Properties predicted by machine learning (not calculations)

Crystal & Symmetry & System & Functional & Remark & Result \\
\hline
Al2 Sc3 Tl2 & #139 & - & ML-r2SCAN & - & ΔEf -0.36 eV/atom \\
In₀.₇₅Al₀.₂₅As/AlP₀.₂₅Sb₀.₇₅ heterojunction (substrate: GaSb(001)) & - & - & ML-HSE06 with spin–orbit coupling & this method failed a lab check & valence-band edge of In₀.₇₅Al₀.₂₅As above that of AlP₀.₂₅Sb₀.₇₅ -0.16 eV \\
lithium indium oxide & #141 & In vacancy diffusion, ion charge: 2, path: the easiest & ML-HSE06 on a learned potential's paths & - & migration barrier 1.44 eV \\
carbon & #194 & dilute substitutional vanadium & ML-r²SCAN+rVV10 & - & solution energy E_sol (elemental solute reference) 3.53 eV \\
amorphous SiBON (33.7 at.% Si, 6.4 at.% B, 25.8 at.% O and 34.1 at.% N) & - & - & ML-r²SCAN+rVV10 & a learned potential made the glass & energy of formation from the elements -1.73 eV/atom \\
NbIr3 on H-terminated diamond(001) & - & - & ML-r²SCAN with HSE06 band edges & this method failed a lab check & n-type Schottky barrier 4.67 eV \\
amorphous SiCaZrON (31.8 at.% Si, 5.7 at.% Ca, 3.3 at.% Zr, 26.1 at.% O and 33.2 at.% N) & - & - & ML-r²SCAN with HSE06's shift & a learned potential made the glass; this method failed a lab check & estimated Eg (Tauc) 3.92 eV \\
Rh12 Sb7 Zn2 & #174 & neutral vacant Sb site, Sb-rich chemical potentials & ML-r2SCAN & - & defect formation energy 2.66 eV \\
Cd3 Mg1 S4 & #215 & neutral vacant S site, S-rich chemical potentials & ML-r²SCAN+rVV10 & - & defect formation energy 3.21 eV \\
F5 K1 Li1 Rh1 & #15 & - & ML-r2SCAN & - & electron effective mass m* 2.8 m₀ \\
C2 Hf4 Sb1 Zn1 & #187 & - & ML-r2SCAN & - & shear modulus G 76 GPa \\
a-ZrO₂ with a largely disordered Sb₃Os metal gate & - & - & ML-r2SCAN & a learned potential made the glass & unrelaxed interfacial separation energy per unit area 0.39 J/m² \\
B2 Ca3 S6 & #15 & - & ML-HSE06 & - & estimated band gap 3.24 eV \\
Ba1 In1 Sn1 Sr1 & #38 & neutral vacant Sn site, Sn-rich chemical potentials & ML-r2SCAN & - & defect formation energy 2.19 eV \\
C₃₃H₂₀ & #82 & (1 0 2) surface plane & ML-r2SCAN & - & surface energy σ 0.12 J/m² \\
RuZn₃/α-Ga₂O₃ (112̄0) Schottky junction & - & - & ML-r²SCAN with HSE06 band edges & this method failed a lab check & n-type Schottky barrier 0.79 eV \\
AlF₃ (112̄0) (rhombohedral trifluoride type) with an Au (001) overlayer & - & - & ML-r²SCAN+rVV10 with HSE06 band edges & - & n-type Schottky barrier 1.99 eV \\
Ta-terminated TaN (0001) (ε-TaN structure) with a Li (110) overlayer & - & - & ML-r²SCAN+rVV10 & this method failed a lab check & W_sep 2.71 J/m² \\
Mg8 Se1 Te7 & #160 & - & ML-r²SCAN+rVV10 & - & ΔEf -1.07 eV/atom \\
Hf7AlBiC5 & P4/m & - & ML-r2SCAN & - & mean linear CTE at room temperature 6.5 ×10⁻⁶ K⁻¹ \\
Fm-3m Yb(111) on Fm-3m SrF2(111), fit 2 & - & - & ML-r²SCAN+rVV10 with HSE06 band edges & this method failed a lab check & n-type Schottky barrier 1.14 eV \\
In4 P1 S1 Se4 Sn1 & #6 & - & ML-r2SCAN & - & shear modulus G 13.0 GPa \\
NdRhO₃ (011)/Bi₂SiO₅ (110) & - & - & ML-r²SCAN+rVV10 with HSE06 band edges & 4f levels left out & valence-band edge of NdRhO₃ above that of Bi₂SiO₅ 1.19 eV \\
Au2 Ca2 Ga3 In1 & #8 & - & ML-r2SCAN & - & ΔEf -0.63 eV/atom \\